This document contains no calculations or measurements, only machine-learned estimates of what each named method would give. Some random noise has been added.

As for Cu(111) in contact with SrO-ended SrTiO3(001) (cubic perovskite structure) across an interface containing Cl at 0.13 monolayer coverage (remark: not checked against measurements), the interfacial work of separation with ML-predicted r2SCAN comes out at 0.4 J/m².
Property: work of separation (relaxed separated slabs minus the joined interface, per unit area, with the impurity on its preferred side); system: an overlayer of Sb(0001) on Mo-ended A15-type Mo3Si(001) with 1.1e15 N atoms per square centimetre at the buried interface (remark: this method has passed no lab check, and failed one on pairs that react); ML-predicted r2SCAN+rVV10 value: 0.2 J/m².
Turning to the Zr(0001)/rhombohedral trifluoride-type AlF3(11-20) junction incorporating S at a coverage of 1/4 ML (remark: not checked against measurements), the ML-predicted r2SCAN relaxed separation work amounts to 1.0 J/m².
Within ML-predicted r2SCAN, the film-substrate work of separation (including relaxation, with the impurity remaining on the surface where it is more stable) for the CuZn(110)-on-wurtzite-type GaN(10-10) interface carrying B impurities at 6.1e14 cm⁻² (remark: not checked against measurements) comes to 2.1 J/m².
For the relaxed work of adhesion for the interface between In(101) and X1 oxyorthosilicate-type La2SiO5(-101) containing O at 9.0 atoms per nm² (remark: not checked against measurements), the ML-predicted r2SCAN value is about 0.9 J/m².
Checked the ML-predicted r2SCAN+rVV10 relaxed separation work (lower of the values for leaving the impurity on the film or on the substrate) for Cu3Au(111)/rutile-type IrO2(110) with 0.45 ML of O between film and substrate (remark: this method has passed no lab check, and failed one on pairs that react) and got 2.24 J/m2.
Based on ML-predicted r2SCAN+rVV10, the relaxed work of separation (impurity left on the energetically preferred surface) for Ta(110) on TiN(001) (rock salt structure) with F impurities at 1.1e15 cm⁻² where the two meet (remark: this method has passed no lab check, and failed one on pairs that react) is estimated at 1.1 J/m².
Going by ML-predicted r2SCAN+rVV10, the film-substrate work of separation (including relaxation, with the impurity remaining on the surface where it is more stable) for the W(110)-on-andalusite-type Al2SiO5(001) interface carrying H at 9.8 atoms per nm² (remark: this method failed a lab check: a work of adhesion's change between two substrates) should be 1.03 J/m².
Result for the TiN(001)/LaPO4(010) (monazite structure) junction incorporating a sheet density of 8.1e14 C atoms per cm² (remark: not checked against measurements), ML-predicted r2SCAN level, relaxed work of separation: 0.1 J/m².
Method: ML-predicted r2SCAN+rVV10; property: work of separation after relaxation; structure: Ag(001)/SnO2(101) (rutile structure) with 5.5 F atoms per square nanometre between film and substrate (remark: this method failed a lab check: a work of adhesion's change between two substrates); value: about 2.1 J/m2.
Entry for an interface holding S at an areal density of 5.3 nm^-2 between Ca(111) and C-ended WC(0001) (tungsten carbide structure) (remark: not checked against measurements): ML-predicted r2SCAN relaxed interfacial work of separation = 2.56 J/m².
Density functional theory with ML-predicted r2SCAN+rVV10 puts the relaxed work of separation (impurity left on the energetically preferred surface) for a layer of Ta(110) on a substrate of AlN(11-20) (wurtzite structure) with 1.3e15 S atoms per square centimetre sandwiched between them (remark: this method failed its lab check) at 1.0 J/m².
ML-predicted r2SCAN puts the impurity-modified work of separation for B-ended ScB2(0001) (aluminium diboride structure) covered first with O at 0.67 monolayer coverage and then with Sn(100) (remark: not checked against measurements) at 0.6 J/m².
